{"formula": "LaGeNbO6", "sg": "#2", "xc": "ML-r2SCAN", "enthalpy of formation [eV atom⁻¹]": -2.89}